Approximate values: calculated results with some random noise added.

Evaluating the interface segregation energy E_seg with respect to bulk Ge for interstitial Li at the Si₀.₅Ge₀.₅/Ge(001) interface (impurity sheet density 0.78×10¹⁴ cm⁻²) (remark: the alloy is an ordered stand-in) with approximate DFT-r2SCAN gives -0.02 eV.
For the bismuth-tin pair (Bi(Si)–Sn(Si)) in diamond cubic Si (Fd3̄m), we find the approximate DFT-r2SCAN lowest calculated energy vs. the NN pair (charge +1, separation 4.52 Å) to be -0.14 eV.
Approximate DFT-r2SCAN impurity-vacancy binding energy (positive for attraction) for diffusion of molybdenum-site indium via molybdenum vacancies in Mo (Im3̄m, bcc): about 0.6 eV.
Using approximate DFT-HSE06, we find that the change in the band offsets of GaP relative to Si for substitutional C on the Si site at the GaP/Si(001) interface (impurity sheet density 1.69×10¹⁴ cm⁻²) is about 0.0 eV.
Question: For diffusion of interstitial arsenic in GeO₂ (P4₂/mnm, rutile, q = +5), what is the migration barrier along [1 0 0] in approximate DFT-r2SCAN? Answer: about 1.2 eV.
The approximate DFT-HSE06 data give the Eb for neutral pair from neutral constituents (positive = bound) for La on Zr's site next to La on Zr's site in HfZrO4 (Pc, an ordered alloy) (remark: La_Zr–La_Zr(0) has rearranged away from the named sites; the host may rearrange around La_Zr–La_Zr(0)) as 1.32 eV.
The Eb for Al(Si)¹⁻ + Cl(C)¹⁺ → (Al(Si)–Cl(C))⁰ (positive = bound) that approximate DFT-r2SCAN assigns to the aluminum-chlorine pair (Al(Si)–Cl(C)) in 4H-SiC (P6₃mc) is 1.47 eV.
Approximate r2SCAN+rVV10 with HSE06 band edges valence band discontinuity ΔEv (positive if higher in WTeS) for the PtSe₂/WTeS vdW heterojunction (remark: this method failed a lab check: barrier for holes): about 0.01 eV.
